At the ML-r2SCAN shifted to the HSE06 gap level, mercury difluoride (Fm$\bar{3}$m) shows a refractive index at 589 nm of 1.83.

At the ML-r2SCAN+rVV10 level, Im-3m Fe(110) on Pbam PbZrO3(001) shows an interface dipole of 2.14 eV.

According to ML-r2SCAN, La$_4$RhAu$_2$ (R$\bar{3}$m) has a unscreened plasma energy of free electrons of 3.03 eV.

According to ML-r2SCAN, Ca15RuS8O8 (Aem2) has a widest phonon gap of 1 cm-1.